(001)-oriented NiZn3 surface in Pmmn by ML-RPBE -> surface energy 0.80 J m⁻²